* AgFeSi in P4/nmm: ML-r²SCAN average interband dielectric loss factor ε″ over the 800–2500 nm band 29
* Zn68Y4Ca3Sr in P-3: ML-r²SCAN average interband dielectric loss factor ε″ over the 800–2500 nm band 57
* CdRuSn in Pnma: ML-r²SCAN average interband dielectric loss factor ε″ over the 800–2500 nm band 25
* Sr5Ni in P4/mmm: ML-r²SCAN average interband dielectric loss factor ε″ over the 800–2500 nm band 28